Neural-network predictions for real and hypothetical materials.

Ge₂TeSe [Pm], H interstitial defect by ML-HSE06 (remark: further charges may be stable) → (-/0) defect level above the top of the valence band 0.01 eV
calcium thiocyanate [C2/c], substitutional Si on the N site by ML-r²SCAN with HSE06 band edges (remark: further charges may be stable) → (-/0) defect level above the top of the valence band 2.72 eV
silver tetrathiophosphate [Pmn2₁], substitutional F on the S site by ML-HSE06 (remark: further charges may be stable) → (-/0) defect level above the top of the valence band 1.45 eV
Cd₇HgTe₈ [F4̄3m], antisite Te on the Hg sublattice by ML-r²SCAN+rVV10 with HSE06 band edges (remark: further charges may be stable) → (-/0) defect level above the top of the valence band 1.24 eV
Mg₆SeS₅ [C2/m], substitutional Li on the Mg site by ML-r²SCAN with HSE06 band edges (remark: further charges may be stable) → (-/0) defect level above the top of the valence band 0.38 eV
MgZnS₂ [P4̄m2], substitutional C on the S site by ML-r²SCAN with HSE06 band edges (remark: further charges may be stable) → (-/0) defect level above the top of the valence band 1.87 eV
Li3VS4 [P-43m], Cu on Li's site by ML-r²SCAN with HSE06 band edges (remark: further charges may be stable) → (-/0) defect level above the top of the valence band 3.11 eV
Ac₄CS₄ [Cmc2₁], substitutional N on the S site by ML-r²SCAN with HSE06 band edges (remark: further charges may be stable) → (-/0) defect level above the top of the valence band 0.52 eV
rubidium cadmium chloride [Pnma], substitutional Ag on the Cd site by ML-r²SCAN+rVV10 with HSE06 band edges (remark: further charges may be stable) → (-/0) defect level above the top of the valence band 2.14 eV
BYF [Fddd], vacancy on the Y sublattice by ML-HSE06 (remark: further charges may be stable) → (-/0) defect level above the top of the valence band 1.90 eV
Ga₂Si₂O₇ [P2₁/c], substitutional Mg on the Ga site by ML-HSE06 (remark: further charges may be stable) → (-/0) defect level above the top of the valence band 1.09 eV
LaBi₃O₉ [P3̄1m], substitutional Mg on the La site by ML-r²SCAN with HSE06 band edges (remark: further charges may be stable) → (-/0) defect level above the top of the valence band 0.99 eV
CdP4 [P21/c], C on P's site by ML-DD-RSH-CAM (remark: further charges may be stable) → (-/0) defect level above the top of the valence band 0.01 eV
RbSnAs [P6₃mc], substitutional O on the As site by ML-HSE06 (remark: further charges may be stable) → (-/0) defect level above the top of the valence band 0.50 eV
Cu₂SnO₃ [P1̄], vacancy on the Sn sublattice by ML-HSE06 (remark: further charges may be stable) → (-/0) defect level above the top of the valence band 0.21 eV
aluminum nitride [P4₂/mnm], substitutional Mg on the Al site by ML-HSE06 (remark: further charges may be stable) → (-/0) defect level above the top of the valence band 0.77 eV
lanthanum metaborate [Ibam], vacancy on the O sublattice by ML-r²SCAN with HSE06 band edges (remark: further charges may be stable) → (-/0) defect level above the top of the valence band 5.92 eV
stannic oxide [P2₁/c], substitutional N on the O site by ML-DD-RSH-CAM (remark: further charges may be stable) → (-/0) defect level above the top of the valence band 3.71 eV
calcium orthotellurate [R3̄], substitutional F on the O site by ML-HSE06 (remark: further charges may be stable) → (-/0) defect level above the top of the valence band 3.87 eV
CaMoO4 [I41/a], Li on Ca's site by ML-r²SCAN with HSE06 band edges (remark: further charges may be stable) → (-/0) defect level above the top of the valence band 0.97 eV
AsSe₂ [C2], substitutional O on the Se site by ML-HSE06 (remark: further charges may be stable) → (-/0) defect level above the top of the valence band 1.66 eV
Sr₂GeSiN₄ [I4̄], substitutional Al on the Ge site by ML-HSE06 (remark: further charges may be stable) → (-/0) defect level above the top of the valence band 0.60 eV
HgP₂ [P4₃2₁2], substitutional Te on the P site by ML-r²SCAN with HSE06 band edges (remark: further charges may be stable) → (-/0) defect level above the top of the valence band 1.44 eV
LaIn₃Te₆ [P2₁/m], antisite In on the Te sublattice by ML-r²SCAN+rVV10 with HSE06 band edges (remark: further charges may be stable) → (-/0) defect level above the top of the valence band 0.40 eV